Surrogate-model predictions

compound	symmetry	case	method	remark	result
polar orthorhombic HfO2	Pca21	extra Mn atom between lattice sites directly beside one Hf atom in place of a host O atom	ML-predicted HSE06	shallow levels aren't counted	-3/-4 thermodynamic level (from VBM) 5.86 eV
α-Al2O3	-	Mg on Al's site next to S on O's site	ML-predicted HSE06	shallow levels aren't counted	E(0/-1) − E_VBM 2.42 eV
β-Ga2O3	-	nearest-neighbor pair of substitutional germanium on the gallium sublattice and barium replacing a gallium atom	ML-HSE06	shallow levels aren't counted	transition level above valence band (+2/+1) 0.65 eV
rock-salt MgO	-	complex of a single Fe interstitial and P on the Mg sublattice at nearest-neighbour separation	estimated HSE06	shallow levels aren't counted	thermodynamic +4/+3 level above the valence band 2.11 eV
α-quartz SiO2	-	Ca on Si's site next to Sn on Si's site	estimated HSE06	shallow levels aren't counted	-1/-2 ionization level above the VBM 3.35 eV
rutile GeO2	-	Li_Ge-Si_Ge pair	estimated HSE06	shallow levels aren't counted	location of ε(-2/-3) above the valence band edge 1.86 eV
monoclinic ZrO2	P21/c	Be_Zr-La_Zr complex	ML-HSE06	shallow levels aren't counted	thermodynamic charge transition level (0/-1) from the valence band 1.01 eV
cubic BN	-	nearest-neighbour pair of the W_B substitutional defect and substitutional F on the N site	ML-HSE06	shallow levels aren't counted	energy of the +4/+3 transition above the valence band top 1.14 eV
β-Si3N4	-	Ca on Si's site next to Mg on Si's site	estimated HSE06	shallow levels aren't counted	+1/0 level, VBM-referenced 0.3 eV